Surrogate-model predictions

crystal, functional, remark, ideal work of separation [J/m^2]
Cmcm VB(010) on Pm-3m MgAg(110), ML-r2SCAN+rVV10, -, 2.73
PtCoO2(0001) on CdSnP2(110), ML-r2SCAN+rVV10, this method failed a lab check: work of separation, 3.71
GaAs(100) on Co3O4(100), ML-r2SCAN+rVV10, -, 2.36
YIr2(111) on Ti6Ge5(110), ML-r2SCAN+rVV10, -, 4.27
W5Si3(110) on Nb3S4(10-10), ML-r2SCAN+rVV10, -, 2.08
TaN(10-10) [P-6m2] on Cr(111), ML-r2SCAN+rVV10, -, 3.31
tetragonal PbTiO3(100) on Rb2S(110), ML-r2SCAN+rVV10, -, 0.97
RuS2(100) on Cu2ZnSnS4(001), ML-r2SCAN+rVV10, -, 0.99
TaNi3(010) on HgIn(11-20), ML-r2SCAN+rVV10, -, 3.19
LaMg2(100) on Cs(100), ML-r2SCAN+rVV10, -, 0.59
P4/nmm LaOF(100) on P42/mnm Bi2MgO6(110), ML-r2SCAN+rVV10, -, 1.32
P6/mmm YB2(10-11) on Fm-3m CoSi2(110), ML-r2SCAN+rVV10, -, 2.97